Approximate values from a learned model for real and hypothetical materials (not simulated directly):

Zr₃Fe₅Al (space group C2/m) / ML-r2SCAN / resistivity scaling figure of merit ρλ for the best axis 20 ×10⁻¹⁶ Ω m²